{"compound": "Pr4Si3S12", "space_group": "R3c", "system": "T/K = 300", "method": "ML-r2SCAN+rVV10", "isotopically pure lattice thermal conductivity [W m-1 K-1]": 0.67}
{"compound": "calcium hydride (CaH2)", "space_group": "Pbcn", "system": "Zn-for-Ca substitution, at the chemical potential limit most favorable to the defect", "method": "ML-r2SCAN with HSE06 band edges", "remark": "further charges may be stable", "defect formation energy E^f for a mid-gap Fermi level [eV]": 2.26}
{"compound": "Ag2Zn2SiO5", "space_group": "Cmcm", "method": "ML-r²SCAN", "m_e* [m0]": 0.39}
{"compound": "RbGe3As3", "space_group": "Pnma", "system": "Rb on Ge's site", "method": "ML-r2SCAN with HSE06 band edges", "remark": "further charges may be stable", "transition level ε(-/0) measured from the VBM [eV]": 0.29}
{"compound": "Ni2CoSc", "space_group": "Fm-3m", "system": "neutral Ni-site vacancy, Ni-rich chemical potentials", "method": "ML-GGA-PBEsol", "defect formation enthalpy ΔH_f [eV]": 0.87}
{"compound": "glassy 56.6ZrO2–25.8La2O3–17.6SiO2 (mol%)", "method": "ML-r2SCAN with HSE06's shift", "remark": "a learned potential made the glass; this method failed a lab check", "estimated Tauc optical gap [eV]": 5.35}
{"compound": "zinc silicon arsenide (ZnSiAs2)", "space_group": "I-42d", "system": "Zn-site vacancy, at the chemical potential limit most favorable to the defect", "method": "ML-r2SCAN with HSE06 band edges", "remark": "further charges may be stable", "defect formation energy E^f for a mid-gap Fermi level [eV]": 0.82}
{"compound": "RaSnO3(111) surface", "space_group": "Pm-3m", "system": "from the bulk band edges", "method": "ML-r2SCAN+rVV10", "IP [eV]": 5.10}